- 3C-SiC(110)/YB12 interface: ML-r²SCAN interface energy 2.41 J/m²
- Si(110)/YAu interface: ML-r²SCAN interface energy 0.38 J/m²
- GaAs(100)/TiNi2Ga interface: ML-r²SCAN interface energy 0.84 J/m²
- ZnS(001)/VGe2 interface: ML-r²SCAN interface energy 1.07 J/m²
- Ge(111)/PtCoO2 interface: ML-r²SCAN interface energy -1.96 J/m²
- 6H-SiC(0001)/BaGe interface: ML-r²SCAN interface energy 1.89 J/m²
- GaP(100)/BeCu interface: ML-r²SCAN interface energy 1.23 J/m²
- H-terminated diamond(100)/VSi2 interface: ML-r²SCAN interface energy 2.35 J/m²
- GaSb(110)/PdSn3 interface: ML-r²SCAN interface energy 0.47 J/m²
- InAlAs2(110)/W5Si3 interface: ML-r²SCAN interface energy 1.63 J/m²
- Ge(111)/Y5Si3 interface: ML-r²SCAN interface energy -0.47 J/m²
- Si(100)/YPd3 interface: ML-r²SCAN interface energy -0.04 J/m²
- MgLa on diamond(111): ML-r²SCAN interface energy 2.44 J/m²
- InGaAs2(001)/CoAl interface: ML-r²SCAN interface energy 1.38 J/m²
- V on O-terminated diamond(111): ML-r²SCAN interface energy -6.23 J/m²
- InGaP2(110)/Nb2Se interface: ML-r²SCAN interface energy 0.32 J/m²
- LaCu2 on AlGaN2(0001): ML-r²SCAN interface energy 0.38 J/m²
- Ga2AsP(001)/V4As3 interface: ML-r²SCAN interface energy 1.13 J/m²
- InAs(110)/AuAl2 interface: ML-r²SCAN interface energy 0.72 J/m²
- GaAs(100)/ScNi2 interface: ML-r²SCAN interface energy 0.14 J/m²
- ScNiGa2 on β-Ga2O3(-201): ML-r²SCAN interface energy -1.45 J/m²
- VRh3 on AlGaSb2(110): ML-r²SCAN interface energy 0.12 J/m²
- Si(111)/LaB6 interface: ML-r²SCAN interface energy 1.51 J/m²
- diamond(111)/ZrIr3 interface: ML-r²SCAN interface energy 3.54 J/m²
- In2AsP(001)/WSi2 interface: ML-r²SCAN interface energy 1.86 J/m²
- InAs(110)/Nb3Ga interface: ML-r²SCAN interface energy 0.46 J/m²
- AlGaAs2(001)/Zr2Si interface: ML-r²SCAN interface energy 0.25 J/m²
- Ga2AsP(001)/ScCo interface: ML-r²SCAN interface energy -0.19 J/m²
- Fe2As on ZnO(10-10): ML-r²SCAN interface energy 1.67 J/m²
- PtSn on c-BN(001): ML-r²SCAN interface energy 4.98 J/m²
- ZrNi2Si2 on GaAs(110): ML-r²SCAN interface energy 1.14 J/m²
- O-terminated diamond(111)/HfGe2 interface: ML-r²SCAN interface energy -5.58 J/m²